Calculated results with some random noise added

At the approximate HSE level, B_{Mg}-Sc_{Mg} in rock-salt magnesium monoxide shows a trap level Et − Ev (0/+1) of 5.2 eV.

According to approximate HSE, a pair made of B substituting for C and vanadium substituting for Si in 4H-carborundum (P63mc) has a binding energy for neutral defects (energy released on pairing) of 1.58 eV.

At the approximate HSE level, Vac_{La}-Vac_{O} in rhombohedral perovskite lanthanum aluminium oxide shows a binding energy for Vac_{La}[−3] + Vac_{O}[+2] ⇌ (Vac_{La}-Vac_{O})[−1] (energy released on pairing) of 1.48 eV.

At the approximate HSE level, Zn on Si's site next to interstitial Si in diamond cubic Si (Fd-3m) (remark: Zn_Si–Si_i(0) has rearranged away from the named sites) shows a binding energy for neutral defects (energy released on pairing) of 4.02 eV.

At the approximate r²SCAN level, diffusion of Rh-site Ga via Rh vacancies in fcc elemental rhodium shows a migration barrier for 3D diffusion of 2.22 eV.

According to approximate HSE, P_{S}-Vac_{S} in 2H-moly disulfide has a binding energy for P_{S}[−1] + Vac_{S}[0] ⇌ (P_{S}-Vac_{S})[−1] (energy released on pairing) of -0.36 eV.

According to approximate HSE, P_{Se}-Vac_{W} in 2H-tungsten(IV) selenide (remark: P_Se–v_W can rearrange into a lower defect) has a trap depth Ec − Et (−2/−1) of 0.91 eV.

At the approximate HSE level, Ge_{Ga}-H_{i} in wurtzite gallium mononitride (P63mc) shows a binding energy for Ge_{Ga}[+1] + H_{i}[−1] ⇌ (Ge_{Ga}-H_{i})[0] (energy released on pairing) of 0.81 eV.

At the approximate HSE level, Nb_{Hf}-Si_{Hf} in monoclinic hafnium(IV) oxide (P21/c) shows a binding energy for Nb_{Hf}[−1] + Si_{Hf}[−1] ⇌ (Nb_{Hf}-Si_{Hf})[−2] (energy released on pairing) of -0.61 eV.

According to approximate HSE, C_{O}-N_{O} in α-quartz silicon(IV) oxide (remark: C_O–N_O(-1) has rearranged away from the named sites; C_O–N_O(-1) may not be converged) has a trap level Et − Ev (−1/0) of 5.02 eV.

At the approximate HSE level, Al_{Ga}-Zr_{Ga} in beta-gallium sesquioxide shows a binding energy for n-type limit, EF = Ec (energy released on pairing) of -0.3 eV.

According to approximate HSE, Si_{Hf}-Ta_{Hf} in monoclinic ordered Hf0.5Zr0.5O2 (Pc) (modeled as an ordered alloy) has a binding energy for EF = Ev + Eg/2 (energy released on pairing) of 0.53 eV.

At the approximate HSE level, C_{O}-Y_{Al} in alpha-aluminum(III) oxide shows a trap level Et − Ev (−1/0) of 3.72 eV.

According to approximate HSE, Ti on Si's site next to a vacancy of N in β-Si3N4 (P63/m) has a binding energy for Ti_{Si}[0] + Vac_{N}[0] ⇌ (Ti_{Si}-Vac_{N})[0] (energy released on pairing) of 2.16 eV.

At the approximate r²SCAN level, Zn migration by the vacancy mechanism in Au (Fm-3m) (fcc, on Au's site, paired with a vacancy of Au) shows a migration barrier for 3D diffusion of 0.01 eV.

At the approximate HSE level, O_{N}-H_{i} in h-boron nitride (P63/mmc) shows a binding energy for O_{N}[+1] + H_{i}[0] ⇌ (O_{N}-H_{i})[+1] (energy released on pairing) of 0.43 eV.

At the approximate HSE level, Ge_{La}-Y_{La} in A-lanthanum sesquioxide (remark: Ge_La–Y_La(-1) has rearranged away from the named sites; the host may rearrange around Ge_La–Y_La(-1); the host may rearrange around Ge_La–Y_La(-3)) shows a trap depth Ec − Et (−3/−1) of 1.6 eV.

According to approximate HSE, Ca_{Al}-Vac_{N} in wurtzite aluminium nitride (P63mc) has a trap level Et − Ev (0/+1) of 2.44 eV.

According to approximate HSE, P on Te's site next to a vacancy of Te in ZnTe (F-43m) (remark: P_Te–v_Te can rearrange into a lower defect; v_Te can rearrange into a lower defect) has a binding energy for neutral defects (energy released on pairing) of 1.02 eV.

At the approximate HSE level, a vacancy of As next to interstitial H in cubic BAs (F-43m) (remark: v_As–H_i can rearrange into a lower defect; v_As(+1) can rearrange into a lower defect) shows a binding energy for Vac_{As}[+1] + H_{i}[0] ⇌ (Vac_{As}-H_{i})[+1] (energy released on pairing) of 2.99 eV.

According to approximate HSE, Ga on Sn's site next to Sb on Sn's site in rutile SnO2 (P42/mnm) has a binding energy for Ga_{Sn}[−1] + Sb_{Sn}[+1] ⇌ (Ga_{Sn}-Sb_{Sn})[0] (energy released on pairing) of 0.48 eV.

According to approximate r²SCAN, diffusion of Ti-site Al via Ti vacancies in rutile titanium(IV) oxide (net charge -5) (remark: The guest and the vacancy have formal charges of one sign, so they may repel, and be kept together only by the definition) has a migration barrier for 3D diffusion of 1.58 eV.

According to approximate r²SCAN, migration of the Br interstitial in garnet Y3Al5O12 (singly positive) has a migration barrier for 3D diffusion of 1.06 eV.

According to approximate HSE, Al_{C}-B_{C} in cubic carbon (C) (Fd-3m) has a binding energy for Al_{C}[+1] + B_{C}[−1] + h⁺ ⇌ (Al_{C}-B_{C})[+1] (energy released on pairing) of 2.28 eV.

According to approximate HSE, migration of the Br interstitial in zinc-blende ZnSe (singly negative) has a migration barrier for 3D diffusion of 0.74 eV.

At the approximate r²SCAN level, diffusion of P-site Se via P vacancies in zinc-blende indium monophosphide (doubly positive) (remark: The guest and the vacancy have formal charges of one sign, so they may repel, and be kept together only by the definition) shows a migration barrier for 3D diffusion of 2.02 eV.

At the approximate HSE level, Zr_{In}-Vac_{In} in bixbyite diindium trioxide (remark: the host may rearrange around Zr_In–v_In(+1)) shows a trap level Et − Ev (−2/+1) of 1.74 eV.

According to approximate HSE, Al_{Zr}-Si_{Zr} in m-zirconium(IV) oxide has a trap level Et − Ev (−1/0) of 1.17 eV.

At the approximate HSE level, migration of the K interstitial in wurtzite beryllium monoxide (singly positive) shows a migration barrier within the (0 0 1) plane of 1.48 eV.